La5Sc5Pt2Se8 (space group P-3); ML-r2SCAN+rVV10; interband contribution to ε_2 at 2 eV: 5.40
ThSb (space group Fm-3m); ML-r2SCAN+rVV10; interband contribution to ε_2 at 2 eV: 5.99
La2V2Ge3 (space group Ima2); ML-r²SCAN; interband contribution to ε_2 at 2 eV: 19.1
CrCo7Ag7Pd7S30 (space group I4/mmm); ML-r²SCAN; interband contribution to ε_2 at 2 eV: 14.3
HfIr2 (space group I41/amd); ML-r²SCAN; interband contribution to ε_2 at 2 eV: 23.6
Ti3AgZn4 (space group P-3m1); ML-r²SCAN; interband contribution to ε_2 at 2 eV: 19.9
BaGe₂Ni₄ (space group No. 136); ML-r²SCAN; interband contribution to ε_2 at 2 eV: 15.6
Ga₆I₄La₁₂Tl (space group No. 14); ML-r²SCAN; interband contribution to ε_2 at 2 eV: 14.0
ZrAu7 (space group Fm-3m); ML-r²SCAN; interband contribution to ε_2 at 2 eV: 16.5
AlMg₂PtRu₂Zn₁₂ (space group No. 111); ML-r²SCAN; interband contribution to ε_2 at 2 eV: 23.3
Ca3TbAu2As4 (space group R-3m); ML-r²SCAN; interband contribution to ε_2 at 2 eV: 9.8
CS₂Sc₆Te₃ (space group No. 12); ML-r²SCAN; interband contribution to ε_2 at 2 eV: 8.0
CuGa₂Y₃ (space group No. 123); ML-r²SCAN; interband contribution to ε_2 at 2 eV: 23.2
AuBa₉N₂P₃Rh (space group No. 107); ML-r2SCAN+rVV10; interband contribution to ε_2 at 2 eV: 7.6
YScAg2Sn2 (space group I4mm); ML-r²SCAN; interband contribution to ε_2 at 2 eV: 21.8
AlPd₄W₅ (space group No. 123); ML-r²SCAN; interband contribution to ε_2 at 2 eV: 26.0